These calculated values have been blurred a little, so none is exact.

The approximate r²SCAN change in band lineup (In₀.₂₅Ga₀.₇₅As minus GaAs) for Bi substituting for As at the In₀.₂₅Ga₀.₇₅As/GaAs(001) heterointerface (1.56 × 10¹⁴ atoms per square centimeter) is about 0.0 eV.
Density functional theory with approximate r²SCAN puts the migration barrier ΔE_m in all three dimensions (upper limit) for H migration by the interstitial mechanism in LaAlO3 (R-3c, rhombohedral, charge -1) at about 1.61 eV.
The approximate HSE06 E_bind (E_F at midgap, isolated defects minus complex) for S on N's site next to Sn on Ga's site in wurtzite GaN (P63mc) is about -0.8 eV.
Note on SmSI(0001) [R3̄m] with a MoSe₂(0001) [P6₃/mmc] overlayer (remark: 4f levels left out): valence band discontinuity ΔE_v (positive if higher in MoSe₂) with approximate r2SCAN+rVV10 with HSE06 band edges is about 1.2 eV.
Our approximate r²SCAN estimate of the diffusion activation energy Q for the Ga–vacancy pair moving on the Ni sublattice in fcc nickel is about 2.8 eV.
The approximate r²SCAN result for the E_bind ((F_O–N_O)⁺⁴ formed from F_O⁺¹ + N_O⁺³, isolated defects minus complex) of a F substitutional on O complexed with a N substitutional on O in periclase (magnesium oxide) (remark: F_O–N_O(+4) may not be converged) is about -0.9 eV.
For the change in electron barrier height (ΔΦ_B,n) for Ga for Ge in the film (site 3, with 5 Ti, 1 Ge and 1 Si as neighbours) at a contact of amorphous Ti0.50(Si,Ge)0.50 on Si0.5Ge0.5, sample 13, the approximate HSE06+SOC value is 0.0 eV.
We report the approximate HSE06 energy barrier for three-dimensional migration for Ge migration by the interstitial mechanism in GaP (F-43m, zinc-blende, charge 0) as about 1.1 eV.
System: a P substitutional on Si complexed with a Zr-site vacancy in zircon (ZrSiO₄) (remark: the host may rearrange around P_Si–v_Zr(+2); a lower state of P_Si–v_Zr(+2) may be missing; P_Si–v_Zr can rearrange into a lower defect; the host may rearrange around v_Zr(+1); a lower state of v_Zr(+1) may be missing); functional: approximate HSE06; E_bind ((P_Si–V_Zr)⁺² formed from P_Si⁺¹ + V_Zr⁺¹, isolated defects minus complex): 0.42 eV.
The short answer is that the approximate r²SCAN E_m in the (0 0 1) plane for C migration by the vacancy mechanism in La2O3 (P-3m1, hexagonal, on O's site, paired with a vacancy of O, charge 0) is about 1.2 eV.
When Hf diffusing interstitially in bulk 2H-tungsten disulfide (net charge 0) (remark: In r2SCAN a form with the displaced host atom further from the guest, or the host further rearranged, lies up to 0.2 eV below the lowest compact form; If the spin changes on the way, to 2 unpaired electrons, the barrier in r2SCAN could be as low as 0.64 eV; If the spin changes on the way, to 2 unpaired electrons, the barrier in HSE06 could be as low as 0.69 eV) is treated with approximate r²SCAN, the E_m in the (0 0 1) plane is about 0.24 eV.
For a Ga substitutional on Si complexed with F in an interstitial position in 4H-silicon carbide, approximate HSE06 gives the (0/-2) defect level below the bottom of the conduction band as 1.82 eV.
In the case of antimony in aluminum at 400 K, the free energy of solute segregation to grain boundaries from approximate r²SCAN is about -0.8 eV.
For reference, the approximate r2SCAN+rVV10 W_sep for a film of PtCoO₂(011̄2) [R3̄m] on CrSi₂(101̄0) [P6₂22] (remark: this method failed a lab check: work of separation) is about 2.7 J/m^2.
[approximate r²SCAN] The E(d = 4.28 Å) − E(nearest pair) for q = +2 (lowest found) for a F substitutional on O complexed with a Hf substitutional on In in c-indium oxide is about -0.3 eV.
For reference, the approximate HSE06 E_bind (neutral defects, isolated defects minus complex) for Nb on Sn's site next to a vacancy of Sn in rutile SnO2 (P42/mnm) (remark: the host may rearrange around Nb_Sn–v_Sn(0); Nb_Sn–v_Sn can rearrange into a lower defect; v_Sn(0) can rearrange into a lower defect; the host may rearrange around v_Sn(0); v_Sn can rearrange into a lower defect) is about 3.4 eV.
Applied to the Pt–vacancy pair moving on the Ti sublattice in hcp titanium, approximate r²SCAN gives the highest transition state energy for dopant hopping as 1.3 eV.
Note on P in a void of the film (site 1, with 4 Ti, 2 Ge and 1 Si as neighbours) at a contact of amorphous Ti0.62(Si,Ge)0.38 on Si0.5Ge0.5, sample 4: change in electron barrier height (ΔΦ_B,n) with approximate r2SCAN (VASP, relaxed) is 0.11 eV.
